ML-r²SCAN gives Ta₄Sr₅O₁₅ (P-3m1) (calculated at 300 K) an isotope-pure lattice thermal conductivity (LTC) of 2.87 W/mK.
ML-r²SCAN gives Zn₁₀Mg₇As₂Te₁₄ (Fmm2) (calculated at 300 K) an isotope-pure lattice thermal conductivity (LTC) of 8.0 W/mK.
ML-r2SCAN+U predicts that Ni₃Li₂AsO₈ (R-3) (calculated at 300 K) has an isotope-pure lattice thermal conductivity (LTC) of 14.0 W/mK.
ML-r2SCAN+rVV10 predicts that Al₆As₄Te₃ (R3) has an isotopically pure average lattice thermal conductivity at room temperature (r2SCAN, BTE) of 12.7 W/mK.
ML-r2SCAN+U gives WNiSr₂Cs₂F₁₂ (Fm-3m) (calculated at 300 K) an isotope-pure lattice thermal conductivity (LTC) of 1.10 W/mK.
ML-r²SCAN gives AlBe₂O₂N (P-3m1) (calculated at 300 K) an isotope-pure lattice thermal conductivity (LTC) of 72 W/mK.
ML-r2SCAN+U gives BaIn2O4 (Fd-3m) (at 300 K) an isotope-pure lattice thermal conductivity (LTC) of 6.1 W/mK.
ML-r²SCAN predicts that Ga₆Zn₃Zr₂Ba₅O₂₁ (P2₁/m) (calculated at 300 K) has an isotope-pure lattice thermal conductivity (LTC) of 1.60 W/mK.
ML-r2SCAN+U+rVV10 gives CsUBr6 (R-3m) (at 300 K) an isotope-pure lattice thermal conductivity (LTC) of 0.40 W/mK.
ML-r2SCAN+rVV10 gives Sn₂CuIrRhZr₂Li (R3m) (temperature: 300) an isotopically pure average lattice thermal conductivity at room temperature (r2SCAN, BTE) of 1.07 W/mK.
ML-r2SCAN+rVV10 predicts that CaCsF₆ (I4/mmm) (calculated at 300 K) has an isotope-pure lattice thermal conductivity (LTC) of 1.53 W/mK.
ML-r²SCAN gives CdYCsTe₃ (Cmcm) (temperature: 300) an isotopically pure average lattice thermal conductivity at room temperature (r2SCAN, BTE) of 0.91 W/mK.
ML-r²SCAN gives Tl₄O₄C (C2/m) an isotopically pure average lattice thermal conductivity at room temperature (r2SCAN, BTE) of 0.74 W/mK.
ML-r²SCAN gives Cd₃B₂O₆ (I4/mmm) an isotopically pure average lattice thermal conductivity at room temperature (r2SCAN, BTE) of 4.0 W/mK.
ML-r²SCAN gives PdS2 (C2/c) an isotopically pure average lattice thermal conductivity at room temperature (r2SCAN, BTE) of 21.6 W/mK.
ML-r2SCAN+U gives VZr₂CsO₆ (C2/c) (calculated at 300 K) an isotope-pure lattice thermal conductivity (LTC) of 3.6 W/mK.
ML-r2SCAN+rVV10 gives PH₁₂C₇S₄ (Cm) (temperature: 300) an isotopically pure average lattice thermal conductivity at room temperature (r2SCAN, BTE) of 1.33 W/mK.
ML-r²SCAN gives LiSrYS3 (Pnma) (at 300 K) an isotope-pure lattice thermal conductivity (LTC) of 2.93 W/mK.
ML-r²SCAN predicts that UGeO4 (Pnnm) (at 300 K) has an isotope-pure lattice thermal conductivity (LTC) of 7.2 W/mK.
ML-r²SCAN predicts that NaLi6TaO6 (R-3m) has an isotopically pure average lattice thermal conductivity at room temperature (r2SCAN, BTE) of 7.6 W/mK.
ML-r2SCAN+rVV10 gives WOS (P-3m1) (calculated at 300 K) an isotope-pure lattice thermal conductivity (LTC) of 121 W/mK.
ML-r²SCAN predicts that BiZnBO₄ (P2₁/m) (calculated at 300 K) has an isotope-pure lattice thermal conductivity (LTC) of 2.95 W/mK.
ML-r2SCAN+U gives V₂Al₂O₇ (C2/c) (calculated at 300 K) an isotope-pure lattice thermal conductivity (LTC) of 4.9 W/mK.
ML-r2SCAN+rVV10 predicts that NiCl₂O₈ (R-3) (calculated at 300 K) has an isotope-pure lattice thermal conductivity (LTC) of 2.25 W/mK.
ML-r2SCAN+rVV10 predicts that Bi₂Ba₅S₂ (Cmc2₁) (calculated at 300 K) has an isotope-pure lattice thermal conductivity (LTC) of 0.69 W/mK.
ML-r2SCAN+rVV10 predicts that CoCe₂Se₄ (Pc) has an isotopically pure average lattice thermal conductivity at room temperature (r2SCAN, BTE) of 0.90 W/mK.
ML-r²SCAN predicts that Cs2Hg2S3 (C2/m) has an isotopically pure average lattice thermal conductivity at room temperature (r2SCAN, BTE) of 0.48 W/mK.
ML-r²SCAN predicts that Ga₃ScO₆ (C2/m) (calculated at 300 K) has an isotope-pure lattice thermal conductivity (LTC) of 15.5 W/mK.
ML-r²SCAN gives Cs₃B₁₂H₁₂Br (R-3m) (calculated at 300 K) an isotope-pure lattice thermal conductivity (LTC) of 0.82 W/mK.
ML-r²SCAN predicts that KGeNbO₅ (C2/c) (calculated at 300 K) has an isotope-pure lattice thermal conductivity (LTC) of 2.98 W/mK.
ML-r2SCAN+rVV10 gives HfTl₂Br₄Cl₂ (C2/m) (calculated at 300 K) an isotope-pure lattice thermal conductivity (LTC) of 0.36 W/mK.
ML-r²SCAN predicts that AlZn₂Se₂N (Cmc2₁) has an isotopically pure average lattice thermal conductivity at room temperature (r2SCAN, BTE) of 14.5 W/mK.